Approximate values from a learned model for known or invented materials (not calculations).

Calculations on the vanadium interstitial in Sc3IrO6 (space group R-3, rhombohedral) with an ML model of the study of a defect (r²SCAN, against HSE06's band edges) (remark: further charges may be stable) yield a defect's formation energy in mid-gap, under the growth that favours it of 5.34 eV.
Calculations on the point defect Mg_{Cu} in AgCuS (space group Pnma, orthorhombic) (Δμ at the growth limit of lowest defect ΔH_f) with ML-r²SCAN with HSE06 band edges (remark: further charges may be stable) yield a formation energy with Fermi level in mid gap of 1.52 eV.
Calculations on the point defect Li_{Cd} in CdZnSe2 (space group Pmn21, orthorhombic) (Δμ at the growth limit of lowest defect ΔH_f) with ML-r²SCAN+rVV10 with HSE06 band edges (remark: further charges may be stable) yield a formation energy with Fermi level in mid gap of 0.04 eV.
With ML-r²SCAN with HSE06 band edges, we obtain for Si on P's site in AlGeP (space group P3m1) (in the growth that favours it most) (remark: further charges may be stable) a formation energy with Fermi level in mid gap of 0.24 eV.
With ML-r²SCAN+rVV10 with HSE06 band edges, we obtain for the point defect Va_{Ge} in TlGe3SbTe5 (space group R3m, rhombohedral) (Δμ at the growth limit of lowest defect ΔH_f) (remark: further charges may be stable) a formation energy with Fermi level in mid gap of -0.53 eV.
With ML-r²SCAN with HSE06 band edges, we obtain for the point defect P_{O} in Ba3ZnPtO6 (space group R-3c, rhombohedral) (Δμ at the growth limit of lowest defect ΔH_f) (remark: further charges may be stable) a formation energy with Fermi level in mid gap of 6.76 eV.
Calculations on the point defect Va_{O} in C22H18N4O2 (space group P-1, triclinic) (Δμ at the growth limit of lowest defect ΔH_f) with ML-r²SCAN with HSE06 band edges (remark: further charges may be stable) yield a formation energy with Fermi level in mid gap of 1.22 eV.
With an ML model of the study of a defect (r²SCAN+rVV10, against HSE06's band edges), we obtain for the point defect S_{i} in Sn2Te5 (space group C2/m, monoclinic) (remark: further charges may be stable) a defect's formation energy in mid-gap, under the growth that favours it of 1.10 eV.
Calculations on interstitial H in Cu3PSe2S2 (space group Pc) with an ML model of the study of a defect (r²SCAN, against HSE06's band edges) (remark: further charges may be stable) yield a defect's formation energy in mid-gap, under the growth that favours it of 1.74 eV.
Calculations on interstitial H in MgSc2Te4 (space group Fd-3m) with an ML model of the study of a defect (r²SCAN+rVV10, against HSE06's band edges) (remark: further charges may be stable) yield a defect's formation energy in mid-gap, under the growth that favours it of 1.76 eV.
Calculations on the point defect N_{S} in Li7Ba6Cu3MgGe4Si2S24 (space group P2, monoclinic) with an ML model of the study of a defect (r²SCAN, against HSE06's band edges) (remark: further charges may be stable) yield a defect's formation energy in mid-gap, under the growth that favours it of 2.34 eV.
Calculations on the point defect Ni_{i} in Ag2InBS4 (space group I-4, tetragonal) (Δμ at the growth limit of lowest defect ΔH_f) with ML-r²SCAN with HSE06 band edges (remark: further charges may be stable) yield a formation energy with Fermi level in mid gap of 1.67 eV.
With ML-r²SCAN with HSE06 band edges, we obtain for the point defect Zr_{Sm} in LiSmS2 (space group R-3m, rhombohedral) (Δμ at the growth limit of lowest defect ΔH_f) (remark: further charges may be stable) a formation energy with Fermi level in mid gap of -0.68 eV.
With an ML model of the study of a defect (r²SCAN, against HSE06's band edges), we obtain for interstitial P in Cu2BeSiTe4 (space group I-4) (remark: further charges may be stable) a defect's formation energy in mid-gap, under the growth that favours it of 2.58 eV.
With ML-r²SCAN with HSE06 band edges, we obtain for the point defect N_{B} in Ca3BN3 (space group P4/mmm, tetragonal) (Δμ at the growth limit of lowest defect ΔH_f) (remark: further charges may be stable) a formation energy with Fermi level in mid gap of 1.78 eV.
Calculations on the point defect Cu_{Mg} in KBa6MgBi3Te3 (space group R3, rhombohedral) (Δμ at the growth limit of lowest defect ΔH_f) with ML-r²SCAN with HSE06 band edges (remark: further charges may be stable) yield a formation energy with Fermi level in mid gap of 0.99 eV.
With ML-r²SCAN with HSE06 band edges, we obtain for the point defect Va_{Sr} in SrCuSeF (space group P4/nmm, tetragonal) (Δμ at the growth limit of lowest defect ΔH_f) (remark: further charges may be stable) a formation energy with Fermi level in mid gap of -0.23 eV.
With ML-r²SCAN with HSE06 band edges, we obtain for the point defect Ir_{Sr} in SrAgP (space group P-62m, hexagonal) (Δμ at the growth limit of lowest defect ΔH_f) (remark: further charges may be stable) a formation energy with Fermi level in mid gap of 3.11 eV.
With ML-r²SCAN with HSE06 band edges, we obtain for the point defect N_{O} in schafarzikite-type MgSb2O4 (Δμ at the growth limit of lowest defect ΔH_f) (remark: further charges may be stable) a formation energy with Fermi level in mid gap of 2.57 eV.
Calculations on the point defect H_{i} in LaZnPO (space group P4/nmm, tetragonal) (Δμ at the growth limit of lowest defect ΔH_f) with ML-r²SCAN with HSE06 band edges (remark: further charges may be stable) yield a formation energy with Fermi level in mid gap of 1.32 eV.
With an ML model of the study of a defect (r²SCAN+rVV10, against HSE06's band edges), we obtain for interstitial Ni in AlS (space group P63/mmc) (remark: further charges may be stable) a defect's formation energy in mid-gap, under the growth that favours it of 1.39 eV.
Calculations on Li on Zn's site in Zn3Mo2O9 (space group P21/m) (in the growth that favours it most) with ML-r²SCAN with HSE06 band edges (remark: further charges may be stable) yield a formation energy with Fermi level in mid gap of 0.45 eV.
Calculations on the point defect Te_{O} in stillwellite-type LaGeBO5 (space group P31, trigonal) (Δμ at the growth limit of lowest defect ΔH_f) with ML-r²SCAN with HSE06 band edges (remark: further charges may be stable) yield a formation energy with Fermi level in mid gap of 3.33 eV.
Calculations on the point defect O_{i} in Sr6SnH20C17O9 (space group P-1, triclinic) (Δμ at the growth limit of lowest defect ΔH_f) with ML-r²SCAN with HSE06 band edges (remark: further charges may be stable) yield a formation energy with Fermi level in mid gap of 1.90 eV.